Machine-learning estimates, not calculations

wurtzite GaN, first-neighbour pair formed by substitutional Se on the N site and the C-on-Ga substitution by estimated HSE06 => binding energy (positive if they attract) (C_Ga(+1) + Se_N(+1) + 2 e⁻ → C_Ga–Se_N(0)) 1.29 eV
β-Ga2O3, As on O's site next to interstitial Li by surrogate HSE06 => complex binding energy, As_O(+5) + Li_i(+1) → As_O–Li_i(+6) -1.33 eV
orthorhombic YF3, Br on the F site paired with a F vacancy in the +1 charge state by surrogate r2SCAN => energy barrier for diffusion (excluding formation) 1.39 eV
WSe2 in P63/mmc, Pt interstitial carrying total charge +1, bulk 2H by ML-estimated r2SCAN => kinetic barrier to long-range diffusion 1.02 eV
α-quartz SiO2, single O interstitial with N on the O sublattice as its nearest neighbour by surrogate HSE06 => binding energy (attraction positive) for N_O(0) + O_i(0) → N_O–O_i(0) 2.02 eV
zinc-blende InP, Ni-on-In substitution paired with substitutional Mo on the In site at nearest-neighbour distance by ML-HSE06 (remark: shallow levels aren't counted) => location of ε(0/-1) above the valence band edge 1.32 eV
zinc-blende GaSb in F-43m, Cd on the Ga sublattice next to an interstitial Cl atom by ML-HSE06 => binding energy at E_F = mid-gap 0.37 eV
monoclinic ZrO2, complex of Te on the O sublattice and an extra Li atom between lattice sites at nearest-neighbour separation by ML-estimated HSE06 => binding energy (attraction positive) for Te_O(0) + Li_i(-1) → Te_O–Li_i(-1) 0.69 eV
wurtzite BeO in P63mc, Be substituting for O next to a Cl atom at an interstitial site by surrogate HSE06 (remark: shallow levels aren't counted) => thermodynamic charge transition level (+3/+2) from the valence band 2.72 eV
silicon, first-neighbour pair formed by an interstitial Mn atom and an interstitial Na atom by surrogate HSE06 => binding energy (Fermi level at mid-gap) -0.05 eV
theta-Al2O3 in C2/m, missing oxygen atom beside a La_Al substitution by estimated HSE06 => neutral binding energy 0.95 eV
diamond-cubic Ge, extra Li atom between lattice sites and one Co atom in an interstitial position side by side by ML-estimated HSE06 => charge-neutral pair binding energy 0.02 eV
cuprite Cu2O, interstitial F atoms carrying total charge +1 by ML-r2SCAN => migration barrier 0.86 eV
diamond, P on C's site next to interstitial O by surrogate HSE06 => binding energy (positive if they attract) (P_C(+1) + O_i(-2) → P_C–O_i(-1)) 3.23 eV
fluorite CeO2, complex of substitutional Na on the Ce sublattice and a Ni_i interstitial by ML-HSE06 => complex binding energy, Na_Ce(-3) + Ni_i(+2) → Na_Ce–Ni_i(-1) 1.88 eV
In2O3 in Ia-3, Co_int in charge state +1, bixbyite by ML-predicted r2SCAN => migration enthalpy 0.85 eV